- monoclinic radium lanthanum aluminum oxide (Ra$_{2}$LaAlO$_{5}$) [P2$_{1}$, No. 4]: ML-DD-r2SCANH DD-r²SCANH E$_{g}$(min. direct) − E$_{g}$(fundamental) 0.038 eV